## Hf3Se2 in I4/mmm
ML-PBEsol with spin–orbit coupling results
ρ(300 K): 29 uOhm cm

## GdS in Fm-3m
ML-DFT (r2SCAN) results
ρ(300 K): 24 uOhm cm

## Ba2YCd3 in I422
ML-DFT (r2SCAN) results
ρ(300 K): 80 uOhm cm

## Sc2Ge in P-3m1
ML-DFT (r2SCAN) results
ρ(300 K): 65 uOhm cm

## CoNi3 in P63/mmc
ML-DFT (r2SCAN) results
ρ(300 K): 3.0 uOhm cm

## Sr2AgAu in Pmc21
ML-DFT (r2SCAN) results
ρ(300 K): 20 uOhm cm

## Ce5YN6 in C2/m
ML-DFT (r2SCAN) results
ρ(300 K): 44 uOhm cm

## Ti8Zn2C7N in Fm-3m
ML-DFT (r2SCAN) results
ρ(300 K): 34 uOhm cm